Surrogate-model predictions

Formula & Functional & Interface separation energy [J m-2] \\
\hline
LuPd(110) [Pm-3m] grown on Mg(10-10) [P6_3/mmc] & ML-predicted r2SCAN+rVV10 & 1.73 \\
Fd-3m LiZn(111) on Pm-3m PdCu3(110) & ML-predicted r2SCAN+rVV10 & 2.88 \\